Predictions of a model fitted to DFT for materials that may not exist:

ML-DFT (r2SCAN) run on Sc2RhCu5 (Pbam) finished: reflectance at the dip minimum = 50 %
ML-DFT (r2SCAN) run on Ca2MgRh2 (Immm) finished: reflectance at the dip minimum = 44 %
ML-DFT (r2SCAN) run on YRu2Zn3 (P6/mmm) finished: reflectance at the dip minimum = 47 %
ML-DFT (r2SCAN) run on Cr5FePd2 (Pmm2) finished: reflectance at the dip minimum = 52 %
ML-DFT (r2SCAN) run on La8FeCo4Rh3O4 (P4mm) finished: reflectance at the dip minimum = 43 %
ML-DFT (r2SCAN) run on HfNiPdCa (F-43m) finished: reflectance at the dip minimum = 36 %
ML-DFT (r2SCAN) run on Ca2IrPd4W2Au2 (I4/mmm) finished: reflectance at the dip minimum = 50 %
ML-DFT (r2SCAN) run on Mg5GeGa4 (Imm2) finished: reflectance at the dip minimum = 64 %
ML-r2SCAN+rVV10 run on AgTa4Te8 (R-3m) finished: reflectance at the dip minimum = 26 %
ML-DFT (r2SCAN) run on CuMg6Sr8 (Fm-3m) finished: reflectance at the dip minimum = 53 %
ML-DFT (r2SCAN) run on ScCuMg (P63/mmc) finished: reflectance at the dip minimum = 42 %
ML-DFT (r2SCAN) run on Sr4Nd2Ge9Ru3Pt2Au2 (P3m1) finished: reflectance at the dip minimum = 40 %
ML-DFT (r2SCAN) run on Ca3PtAg3Ta2 (P-62m) finished: reflectance at the dip minimum = 48 %
ML-DFT (r2SCAN) run on HfPd2Pt5 (Fmmm) finished: reflectance at the dip minimum = 58 %
ML-DFT (r2SCAN) run on Ba3TiIn2 (P4/mmm) finished: reflectance at the dip minimum = 47 %
ML-DFT (r2SCAN) run on LaCaNiZn (Amm2) finished: reflectance at the dip minimum = 52 %
ML-DFT (r2SCAN) run on Sr3Ag2In4 (C2/m) finished: reflectance at the dip minimum = 45 %
ML-DFT (r2SCAN) run on V3CrFe4 (Pmmm) finished: reflectance at the dip minimum = 48 %
ML-DFT (r2SCAN) run on TiMo3C4 (P4/n) finished: reflectance at the dip minimum = 46 %
ML-DFT (r2SCAN) run on Y9HfS9 (R3c) finished: reflectance at the dip minimum = 24 %
ML-DFT (r2SCAN) run on HAl2Ge2 (P-3m1) finished: reflectance at the dip minimum = 38 %
ML-DFT (r2SCAN) run on CaAu4Ga (F-43m) finished: reflectance at the dip minimum = 54 %
ML-DFT (r2SCAN) run on Lu4SnC2As (P-6m2) finished: reflectance at the dip minimum = 35 %
ML-DFT (r2SCAN) run on Ti2W2In (P4/mbm) finished: reflectance at the dip minimum = 50 %